# A fitted model's guesses for known or invented materials

formula & space group & case & theory & remark & result \\
\hline
SrMg2PtAu & C2 & (100) slab & ML-r2SCAN & - & adsorption energy of H by r2SCAN -0.43 eV \\
Ca2CrAsO6 & P2_1/c & - & ML-r2SCAN+U & - & bulk modulus 188 GPa \\
ordered IrIn0.75Ga0.25 & I4/mmm & - & ML-r2SCAN & - & bulk modulus 208 GPa \\
Fe3Pd2 & R-3m & (0001) surface & ML-BEEF-vdW, on RPBE's structures & - & adsorption energy of H by BEEF-vdW 0.03 eV \\
CoYC & C2/m & (100) slab & an ML model of the study of adsorption in HSE06+D4 (starting from r2SCAN's structures) & - & adsorption energy of OH by HSE06+D4 -2.26 eV \\
PtRe electrode on Al2O3, with 4.5 interfacial O atoms per nm² & - & - & ML-r2SCAN & a learned potential made the glass; this method failed a lab check & effective work function 5.62 eV \\
Zn5Ge3 & Pbam & (041) slab & ML-r2SCAN & - & work function 4.44 eV \\
Cu2CdSiS4 & Pc & N-for-S substitution & ML-r2SCAN with HSE06 band edges & further charges may be stable & transition level above valence band (0/-1) 0.72 eV \\
YCr2C & P6_3/mmc & - & ML-PBEsol & - & bulk modulus 150 GPa \\
R-3m KDyS2(10-11) on F-43m AlSb(110) & - & - & ML-r2SCAN+rVV10 & this method failed a lab check & work of separation 0.50 J/m² \\
RbCaI3 & P-1 & - & ML-r2SCAN+rVV10 & - & predicted band gap 4.38 eV \\
C4H4FN3O & P2_1/c & - & ML-r2SCAN+rVV10 & - & electron effective mass 4.5 electron masses \\